Surrogate-model predictions

According to ML-HSE06, a Ga atom occupying a Si lattice site paired with a vanadium atom occupying a Si lattice site in 4H-silicon carbide has an Eb for neutral defects (energy released on pairing) of 1.47 eV. According to ML-HSE06, a Si atom occupying a N lattice site paired with a Ti atom occupying a Ga lattice site in wurtzite gallium nitride (P6₃mc) has an Eb for neutral defects (energy released on pairing) of 2.26 eV. At the ML-HSE06 level, a Hf-site vacancy paired with Cu at an interstitial site in m-hafnium oxide shows an Eb for neutral defects (energy released on pairing) of 6.87 eV.